| Formula | Symmetry | Method | Remark | Result |
|---|---|---|---|---|
| Al0.1875Ga0.8125As0.75P0.25/In0.3125Ga0.6875As heterostructure (substrate: Al0.25Ga0.75As(001)) | - | ML-HSE06 + spin-orbit coupling | this method failed a lab check | valence band lineup (first layer measured from the second layer) -0.31 eV |
| K2Ru2Pd | Immm, No. 71 | ML-DFT (r2SCAN) | - | predicted band gap Eg 0.00 eV |